# Learned estimates of DFT results for possibly hypothetical materials

Zr₂Pt₂GaSb (I4̄2d, tetragonal), Si-on-Sb substitution, at the defect's most favorable μ limit; ML-r2SCAN with HSE06 band edges (remark: further charges may be stable); formation energy (E_F = E_g/2) 0.38 eV
amorphous Si95Y5 oxide; an ML model of a learned potential; volumetric mass density 2.30 g/cc
β-(YₓIn₁₋ₓ)₂O₃ (x = 0.75)–β-Al₀.₂₅In₀.₅Ga₁.₂₅O₃ heterointerface grown on β-Ga₂O₃(010); an ML model of a dielectric-dependent hybrid with spin–orbit coupling (remark: this method failed a lab check); CBO (β-Al₀.₂₅In₀.₅Ga₁.₂₅O₃ − β-Y₁.₅In₀.₅O₃) -1.56 eV
CrHf/a-HfSiO₄ interface, with 7 O/nm² at the interface; ML-r2SCAN (remark: a learned potential made the glass); unrelaxed work of separation 2.10 J/m²